Machine-learning estimates, not calculations

At the surrogate r²SCAN+rVV10 level, a ZrGeTe$_4$(010)/NdRhO$_3$(100) stack shows an ideal work of separation (W$_{sep}$) of 0.6 J m-2.
According to surrogate r²SCAN+rVV10, a V(100)/MgAg(111) stack has an ideal work of separation (W$_{sep}$) of 2.7 J m-2.
At the surrogate r²SCAN+rVV10 level, a TaNi$_2$(112)/PtCoO$_2$(11$\bar{2}$0) stack shows an ideal work of separation (W$_{sep}$) of 4.4 J m-2.
At the surrogate r²SCAN+rVV10 level, a TiSb$_2$(110)/Bi$_2$O$_2$Se(112) stack (remark: this method failed a lab check: work of separation) shows an ideal work of separation (W$_{sep}$) of 0.9 J m-2.
According to surrogate r²SCAN+rVV10, a Ti$_3$B$_4$(001)/Al(110) stack has an ideal work of separation (W$_{sep}$) of 3 J m-2.
According to surrogate r²SCAN+rVV10, an InGaP$_2$(100) [zincblende (110)]/BaCu$_2$Se$_2$(100) stack has an ideal work of separation (W$_{sep}$) of 1 J m-2.
According to surrogate r²SCAN+rVV10, AgMg(110) on LaInO$_3$(001) (orthorhombic perovskite type) (remark: this method failed a lab check: a work of adhesion's change between two substrates) has a separation work of 1.8 J m-2.
According to surrogate r²SCAN+rVV10, a film of hexagonal BaNiO3(10-10) on trigonal SrSb2O6(11-20) has an ideal work of separation (W$_{sep}$) of 0.7 J m-2.
At the surrogate r²SCAN+rVV10 level, a NbSe$_2$(0001)/SiO$_2$(100) (I$\bar{4}$2d) stack (remark: this method failed a lab check: work of separation) shows an ideal work of separation (W$_{sep}$) of 0.4 J m-2.
At the surrogate r²SCAN+rVV10 level, a CuAlTe$_2$(110)/NaAlF$_4$(010) stack shows an ideal work of separation (W$_{sep}$) of 0.2 J m-2.
According to surrogate r²SCAN+rVV10, a LiNbO$_2$(0001)/CsS(011) stack has an ideal work of separation (W$_{sep}$) of 0.7 J m-2.
At the surrogate r²SCAN+rVV10 level, R3m NiS(02-21) on P-4m2 InGaP2(100) [zincblende (110)] (remark: this method failed a lab check: work of separation) shows an ideal work of separation (W$_{sep}$) of 1.1 J m-2.
According to surrogate r²SCAN+rVV10, In(101) on WSi2(101) (molybdenum disilicide structure) (remark: this method has passed no lab check, and failed one on pairs that react) has a separation work of 1.7 J m-2.
At the surrogate r²SCAN+rVV10 level, Fm-3m CaO(100) on I-42d AgAlSe2(103) shows an ideal work of separation (W$_{sep}$) of 0.6 J m-2.
According to surrogate r²SCAN+rVV10, an AgScSe$_2$(10$\bar{1}$0)/La$_2$Pd$_2$O$_5$(100) stack has an ideal work of separation (W$_{sep}$) of 1.4 J m-2.
At the surrogate r²SCAN+rVV10 level, V(110) on NbB(111) (CrB type) (remark: this method has passed no lab check, and failed one on pairs that react) shows a separation work of 5.3 J m-2.
At the surrogate r²SCAN+rVV10 level, a FeNi$_3$(111)/BaAgSb(0001) stack (remark: this method failed a lab check: work of separation) shows an ideal work of separation (W$_{sep}$) of 0.9 J m-2.
According to surrogate r²SCAN+rVV10, a LuS(100)/CuAlSe$_2$(110) stack (remark: this method failed a lab check: work of separation) has an ideal work of separation (W$_{sep}$) of 1 J m-2.
At the surrogate r²SCAN+rVV10 level, a Cu$_3$Ge(001)/Sr$_2$Ru$_3$O$_{10}$(100) stack shows an ideal work of separation (W$_{sep}$) of 1.3 J m-2.
According to surrogate r²SCAN+rVV10, Ag(001) on OsO$_2$(101) (rutile type) (remark: this method has passed no lab check, and failed one on pairs that react) has a separation work of 1.4 J m-2.
According to surrogate r²SCAN+rVV10, Pm-3m CoAl(110) on P63/mcm Sc5Si3(10-10) has an ideal work of separation (W$_{sep}$) of 3.6 J m-2.
At the surrogate r²SCAN+rVV10 level, a BAs(110)/LaYO$_3$(100) stack shows an ideal work of separation (W$_{sep}$) of 1.2 J m-2.
According to surrogate r²SCAN+rVV10, a Ba$_2$TiO$_4$(010)/Ag$_2$SeO$_4$(001) stack has an ideal work of separation (W$_{sep}$) of 0.9 J m-2.
At the surrogate r²SCAN+rVV10 level, an Al(111)/UO$_3$(100) stack (remark: this method failed a lab check: work of separation) shows an ideal work of separation (W$_{sep}$) of 1.8 J m-2.
At the surrogate r²SCAN+rVV10 level, Fm-3m PtIn2(110) on Fm-3m HgF2(110) (remark: this method failed a lab check: work of separation) shows an ideal work of separation (W$_{sep}$) of 2.2 J m-2.
According to surrogate r²SCAN+rVV10, a Sc$_3$InN(100)/PdHg(110) stack has an ideal work of separation (W$_{sep}$) of 2.7 J m-2.
According to surrogate r²SCAN+rVV10, P4/nmm LaCuOS(001) on P21/m HfSe3(001) has an ideal work of separation (W$_{sep}$) of 0.8 J m-2.
According to surrogate r²SCAN+rVV10, a body-centered cubic W(110)/Ir$_4$Si$_5$(001) stack has an ideal work of separation (W$_{sep}$) of 4.3 J m-2.
At the surrogate r²SCAN+rVV10 level, Pm-3m TmAu(110) on P-1 HfZrO4(001) [baddeleyite (001)] (remark: this method failed a lab check: work of separation) shows an ideal work of separation (W$_{sep}$) of 2 J m-2.
According to surrogate r²SCAN+rVV10, Ni(111) on Nb$_2$C(01$\bar{1}$2) (anti-CdI2 type) (remark: this method has passed no lab check, and failed one on pairs that react) has a separation work of 3.8 J m-2.
At the surrogate r²SCAN+rVV10 level, Fm-3m Pt(100) on I41/amd Sn(110) shows an ideal work of separation (W$_{sep}$) of 3.8 J m-2.
At the surrogate r²SCAN+rVV10 level, a hexagonal YSi$_2$(10$\bar{1}$1)/InSb(110) stack (remark: this method failed a lab check: work of separation) shows an ideal work of separation (W$_{sep}$) of 0.8 J m-2.